Surrogate-model predictions

Within ML-estimated HSE06 hybrid DFT, the scandium–nitrogen complex ($\mathrm{Sc_{Ga}}$–$\mathrm{N_{i}}$) in wurtzite GaN [#186] is found to have a binding energy (positive if they attract) (Sc_Ga(0) + N_i(+2) → Sc_Ga–N_i(+2)) of 0.28 eV.
Ga on O's site next to interstitial Cl in rutile SnO2 [P42/mnm] was studied in ML-estimated HSE06 hybrid DFT, where its binding energy (positive if they attract) (Ga_O(+3) + Cl_i(+1) → Ga_O–Cl_i(+4)) equals -0.36 eV.
Within ML-predicted HSE06 hybrid DFT, the tin–nitrogen complex ($\mathrm{Sn_{Zr}}$–$\mathrm{N_{i}}$) in monoclinic O$_2$Zr is found to have a binding energy (positive if they attract) (Sn_Zr(0) + N_i(-2) → Sn_Zr–N_i(-2)) of 0.25 eV.
The yttrium–vacancy complex ($\mathrm{Y_{Ga}}$–$\mathrm{V_{As}}$) in zinc-blende AsGa [#216] was studied in surrogate HSE06 hybrid DFT, where its binding energy (positive if they attract) (between neutral defects) equals 0.95 eV.
Within ML-predicted HSE06 hybrid DFT, the silver–zirconium complex ($\mathrm{Ag_{W}}$–$\mathrm{Zr_{W}}$) in 2H-Se$_2$W is found to have a binding energy (positive if they attract) (Ag_W(0) + Zr_W(-1) → Ag_W–Zr_W(-1)) of 0.76 eV.
The titanium–tungsten complex ($\mathrm{Ti_{Hf}}$–$\mathrm{W_{Hf}}$) in HfO$_2$ [#29] was studied in surrogate HSE06 hybrid DFT, where its binding energy (positive if they attract) (Ti_Hf(0) + W_Hf(+2) → Ti_Hf–W_Hf(+2)) equals 0.29 eV.
The sodium–selenium complex ($\mathrm{Na_{Si}}$–$\mathrm{Se_{C}}$) in 4H-CSi was studied in ML-predicted HSE06 hybrid DFT, where its binding energy (positive if they attract) (between neutral defects) equals 5.59 eV.
Within ML-predicted HSE06 hybrid DFT, Ca on Ga's site next to interstitial Cl in zinc-blende GaP [F-43m] is found to have a binding energy (positive if they attract) (Ca_Ga(-1) + Cl_i(+1) → Ca_Ga–Cl_i(0)) of 0.81 eV.
Within ML-HSE06 hybrid DFT, Bi on Si's site next to interstitial Co in diamond cubic Si [Fd-3m] is found to have a binding energy (positive if they attract) (Bi_Si(+1) + Co_i(0) → Bi_Si–Co_i(+1)) of -0.03 eV.
The carbon–antimony complex ($\mathrm{C_{O}}$–$\mathrm{Sb_{Ti}}$) in anatase (O$_2$Ti) was studied in ML-predicted HSE06 hybrid DFT, where its binding energy (positive if they attract) (between neutral defects) equals 1.02 eV.
The yttrium–potassium complex ($\mathrm{Y_{Ge}}$–$\mathrm{K_{i}}$) in alpha-quartz GeO$_2$ [#152] was studied in ML-HSE06 hybrid DFT, where its binding energy (positive if they attract) (Fermi level at the conduction band's bottom) equals 0.05 eV.
The vacancy–carbon complex ($\mathrm{V_{Al}}$–$\mathrm{C_{i}}$) in 2H-AlN was studied in estimated HSE06 hybrid DFT, where its binding energy (positive if they attract) (v_Al(-3) + C_i(0) → v_Al–C_i(-3)) equals 2.11 eV.
Within estimated HSE06 hybrid DFT, the beryllium–beryllium complex ($\mathrm{Be_{Al}}$–$\mathrm{Be_{i}}$) in rhombohedral AlLaO$_3$ is found to have a binding energy (positive if they attract) (Be_Al(0) + Be_i(+2) → Be_Al–Be_i(+2)) of 0.67 eV.
The germanium–carbon complex ($\mathrm{Ge_{Al}}$–$\mathrm{C_{i}}$) in α-Al$_2$O$_3$ [#167] was studied in estimated HSE06 hybrid DFT, where its binding energy (positive if they attract) (between neutral defects) equals 2 eV.
The arsenic–germanium complex ($\mathrm{As_{O}}$–$\mathrm{Ge_{Ga}}$) in GaInO$_4$Zn [#10] (compositionally ordered alloy) was studied in ML-estimated HSE06 hybrid DFT, where its binding energy (positive if they attract) (As_O(-1) + Ge_Ga(+1) → As_O–Ge_Ga(0)) equals 0.7 eV.
The phosphorus–phosphorus complex ($\mathrm{P_{N}}$–$\mathrm{P_{Si}}$) in β-N$_4$Si$_3$ was studied in ML-predicted HSE06 hybrid DFT, where its binding energy (positive if they attract) (Fermi level at the valence band's top) equals -0.42 eV.
The lithium–yttrium complex ($\mathrm{Li_{Si}}$–$\mathrm{Y_{Si}}$) in α-quartz O$_2$Si [#154] was studied in estimated HSE06 hybrid DFT, where its binding energy (positive if they attract) (between neutral defects) equals 3.28 eV.
The hafnium–vacancy complex ($\mathrm{Hf_{Al}}$–$\mathrm{V_{As}}$) in zinc-blende AlAs was studied in surrogate HSE06 hybrid DFT, where its binding energy (positive if they attract) (Hf_Al(+1) + v_As(-1) → Hf_Al–v_As(0)) equals 1.26 eV.
The boron–magnesium complex ($\mathrm{B_{In}}$–$\mathrm{Mg_{In}}$) in cubic InP [#216] was studied in surrogate HSE06 hybrid DFT, where its binding energy (positive if they attract) (between neutral defects) equals 0.02 eV.
The sulfur–silicon complex ($\mathrm{S_{O}}$–$\mathrm{Si_{O}}$) in β-Ga$_2$O$_3$ [#12] was studied in surrogate HSE06 hybrid DFT, where its binding energy (positive if they attract) (between neutral defects) equals 0.67 eV.
Within surrogate HSE06 hybrid DFT, Ge on Hf's site next to P on O's site in HfZrO4 [Pc] (an ordered alloy) is found to have a binding energy (positive if they attract) (Fermi level at mid-gap) of 1.39 eV.
Within estimated HSE06 hybrid DFT, C on Te's site next to In on Cd's site in zinc-blende CdTe [F-43m] is found to have a binding energy (positive if they attract) (C_Te(0) + In_Cd(+1) → C_Te–In_Cd(+1)) of 0.31 eV.
Within estimated HSE06 hybrid DFT, the beryllium–calcium complex ($\mathrm{Be_{C}}$–$\mathrm{Ca_{C}}$) in C [#227] is found to have a binding energy (positive if they attract) (Be_C(-2) + Ca_C(0) → Be_C–Ca_C(-2)) of 3.79 eV.
Within estimated HSE06 hybrid DFT, the aluminum–niobium complex ($\mathrm{Al_{Sn}}$–$\mathrm{Nb_{Sn}}$) in α-OSn [#129] is found to have a binding energy (positive if they attract) (between neutral defects) of 0.58 eV.